Estimates from a network trained on simulations for real and hypothetical materials (not simulated directly):

ML-PBEsol predicts that tetragonal Al7Rh6Ti15 (P4mm, no. 99) has a bulk modulus B0 of 153 GPa.

ML-r²SCAN+rVV10 with HSE06 band edges predicts that interstitial S in Cd3SeS2 (Fdd2) (remark: further charges may be stable) has a (+/0) CTL above the VBM of 0.43 eV.

ML-r2SCAN predicts that amorphous SiYSrOxNy (Si:Y:Sr = 58:34:8, O:N = 74:26) (remark: a learned potential made the glass) has a formation energy per atom of -2.75 eV per atom.

ML-r²SCAN+rVV10 gives amorphous AlSiOxNy (Al:Si = 57:43, O:N = 50:50) (remark: a learned potential made the glass) a Young's modulus E of 187 GPa.

ML-HSE06 on a learned potential's paths gives diffusion of interstitial Mg in monoclinic Ga2RhMg (P2_1/c, no. 14) (path: the easiest) a migration barrier of 0.41 eV.

ML-r2SCAN predicts that Hf2ZrAl3Si3SbAs2 (R3m) has a shear modulus G of 63 GPa.

ML-HSE06 with spin-orbit coupling where it matters, averaged at 300 K, over all directions gives orthorhombic PaK3Se4 (Cmmm, no. 65) an average hole effective mass (HSE06) of 1.29 mₑ.

ML-r2SCAN gives orthorhombic V3Te3B8 (Pmm2, no. 25) a plasma energy of 2.67 eV.

ML-r²SCAN+rVV10 gives monolayer HfSe2 on Al(111) a work of separation without relaxation of 0.49 J/m2.

ML-r2SCAN predicts that rhombohedral Sr2BaTeO6 (R-3, no. 148) has a hole effective mass mh* of 3.23 mₑ.

ML-r²SCAN+D3 gives amorphous Si0.09As0.16Se0.75 (remark: a learned potential made the glass) a predicted Eg excluding tail states of 1.75 eV.

ML-r2SCAN gives the rhombohedral Mg5O3(12-32) surface (R3m, no. 160) a specific surface energy of 0.84 J/m2.